Estimates for ideal, clean interfaces

At the ML-r²SCAN+rVV10 level, hexagonal Nb3Se4 (10-10) on rhombohedral Sb2TeSe2 (0001) (remark: this method failed a lab check: work of separation) shows a work of separation of 0.7 J/m².
At the ML-r²SCAN+rVV10 level, orthorhombic Ba2In2O5 (100) on tetragonal KGa3 (112) shows a work of separation of 2.5 J/m².
According to ML-r²SCAN+rVV10, CaF2-type NiSi2 (111) on L12 TmIn3 (111) has a work of separation of 2 J/m².
At the ML-r²SCAN+rVV10 level, rhombohedral RbSmS2 (10-14) on half-Heusler NbFeSb (110) shows a work of separation of 1.2 J/m².
At the ML-r²SCAN+rVV10 level, Pm-3m Ni3Si(100) on P-4m2 InGaAs2(100) [zincblende (110)] (remark: this method failed a lab check: work of separation) shows a work of separation of 3.1 J/m².
At the ML-r²SCAN+rVV10 level, Sr(001) on La2O3(0001) (A-type sesquioxide structure) (remark: this method failed a lab check: a work of adhesion's change between two substrates) shows a work of separation of 0.7 J/m².
At the ML-r²SCAN+rVV10 level, I41/amd MoB(001) on P63/mmc Zr2N2S(0001) (remark: this method failed a lab check: work of separation) shows a work of separation of 2.6 J/m².
According to ML-r²SCAN+rVV10, Fd-3m HfW2(100) on Fm-3m Ni(111) has a work of separation of 4.6 J/m².